A fitted model's guesses for possibly hypothetical materials (not calculations)

ML-r2SCAN+rVV10 run on barium tin chloride (BaSnCl6) (space group Pmma) finished: effective mass of holes = 2.69 mₑ
ML-r2SCAN with HSE06 band edges run on terbium phosphate (space group I41/amd), hafnium substitutional on terbium (HfTb), in the growth that favours it most (remark: further charges may be stable) finished: defect formation enthalpy with the Fermi energy at midgap = 0.34 eV
ML-r2SCAN with HSE06's shift run on Sc0.86Al0.14O0.6N0.6 glass (remark: a learned potential made the glass; this method failed a lab check) finished: estimated Tauc bandgap E_g = 3.37 eV
ML-r2SCAN+rVV10 run on bilayer CuInAs2Te6 (remark: this method failed a lab check) finished: work of separation W_sep = 0.333 J m⁻²
ML-r2SCAN+rVV10 run on Ba2AsCl (space group R-3m), (10-14) face, from the bulk band edges finished: E_vac − E_VBM = 3.37 eV
ML-r2SCAN run on Sm2Al3Zn29Au3 (space group C2/m) finished: bulk elastic modulus = 98 GPa
ML-r2SCAN with HSE06 band edges run on Ta2Te3Se8 (space group Pbam), tantalum monovacancy (VTa), in the growth that favours it most (remark: further charges may be stable) finished: defect formation enthalpy with the Fermi energy at midgap = 1.97 eV
ML-r2SCAN run on aluminum zirconium nitride (AlZr4N3) (space group P63/mmc) finished: resistivity ρ at 300 K = 58 μΩ-cm
ML-r2SCAN run on Lu2NBr3 (space group Ibam), (110) face, from the bulk band edges finished: E_vac − E_VBM = 6.52 eV
ML-r2SCAN run on amorphous Ga94Te6 oxide (remark: a learned potential made the glass) finished: static k value = 11.5
ML-r2SCAN run on K2Cu(NO3)4 (space group P-1), (011) face finished: γ_surf = 0.13 J m⁻²
ML-r2SCAN run on TiGa3 contact to ZnO(000-1) finished: interface energy E_int = -1.17 J m⁻²
ML-r2SCAN+U run on barium lanthanum ruthenium oxide (Ba3LaRuO6) (space group R-3c) finished: low-frequency dielectric constant = 17.8
ML-r2SCAN+rVV10 with HSE06 band edges run on Rb2HgO2(101) [I4/mmm]/ZrOS(100) [P213] heterointerface finished: VBO (Rb2HgO2 − ZrOS) = -1.19 eV
ML-r2SCAN+rVV10 run on Ta33Te54S13 glass (remark: a learned potential made the glass) finished: ρ = 7.60 g/cc
ML-r2SCAN run on nickel molybdenum nitride (NiMoN2) (space group R3m) finished: shear modulus = 135 GPa